Q: What does ML-r2SCAN+rVV10 with HSE06 band edges give for a Te antisite on the Fe site (Te$_{\mathrm{Fe}}$) in calcium iron telluride CaFe$_{2}$Te$_{4}$ (space group P4/nbm) (growth conditions most conducive to defect formation) (remark: further charges may be stable)?
A: The midgap formation energy is 1.6 eV.

Task: estimate the ML-DFT (r2SCAN) result for melt-quenched amorphous titanium magnesium lanthanum oxide (Mg/(Ti+Mg+La) = 0.32, La/(Ti+Mg+La) = 0.16) (remark: a learned potential made the glass).
Answer: DC dielectric constant 22

Q: What does ML-DFT (r2SCAN) give for the aluminum yttrium selenide AlY$_{4}$Se$_{8}$ (space group F$\bar{4}$3m)?
A: The unscreened plasma frequency is 1.5 eV.

Q: What does ML-r2SCAN+rVV10 give for melt-quenched amorphous lanthanum zirconium oxide (La$_{0.76}$Zr$_{0.24}$O$_{1.62}$) (remark: a learned potential made the glass)?
A: The E-modulus is 88 GPa.

Q: What does an ML model of a dielectric-dependent hybrid + SOC give for Sr0.5Pb0.5HfO3/PbTiO3 on LaScO3(001) (remark: this method failed a lab check)?
A: The electron barrier from the first layer into the second layer is -1.6 eV.

Task: estimate the ML-DFT (r2SCAN) result for melt-quenched amorphous tin aluminum indium oxide (Al/(Sn+Al+In) = 0.41, In/(Sn+Al+In) = 0.18) (remark: a learned potential made the glass).
Answer: DC dielectric constant 13

Task: estimate the ML-HSE06 + SOC result for In$_{x}$Al$_{1-x}$As (x = 0.8125)/AlAs$_{1-x}$Sb$_{x}$ (x = 0.625) (substrate: In$_{0.875}$Al$_{0.125}$As(001)) (remark: this method failed a lab check).
Answer: electron barrier from the first layer into the second layer 0.9 eV

Task: estimate the ML-r2SCAN+U result for Mn$_{13}$Al$_{4}$Si$_{2}$Sb$_{2}$O$_{28}$ (space group C2/m).
Answer: estimated E$_{g}$ 1.9 eV

Task: estimate the ML-DFT (r2SCAN) result for Tc dissolved in Co (hcp) at 650 K.
Answer: intergranular segregation free energy -0.2 eV

Task: estimate the ML-r2SCAN+rVV10 result for Cs$_{2}$Si$_{3}$Bi$_{2}$S$_{3}$ (space group P1).
Answer: estimated E$_{g}$ 1.4 eV

Task: estimate the ML-DFT (r2SCAN) result for Ta7B4W (space group P-1).
Answer: shear modulus 171 GPa

Task: estimate the ML-r2SCAN+rVV10 result for the P–Se exchange defect in RhPSe (space group P2$_{1}$/c) (charge: 0).
Answer: antisite pair formation energy (nearby sites) 0.3 eV

Q: What does ML-DFT (r2SCAN) give for C$_{7}$H$_{6}$Cl$_{4}$N$_{2}$O$_{2}$ (space group Cc)?
A: The shear modulus is 5 GPa.

Task: estimate the ML-r2SCAN with HSE06's shift result for amorphous SrO-doped GeO2 (14 mol% SrO) (remark: a learned potential made the glass; this method failed a lab check).
Answer: estimated Tauc gap energy E$_{T}$ 4.4 eV

Task: estimate the ML-r2SCAN and r2SCAN+rVV10 result for BiAs$_{3}$O$_{6}$ (space group P$\bar{1}$).
Answer: static ε$_{r}$ 11

Q: What does ML-DFT (r2SCAN) give for the Y-Au-Ag-Ga compound Y$_{2}$AuAgGa$_{4}$ (space group Amm2)?
A: The unscreened plasma frequency is 3.2 eV.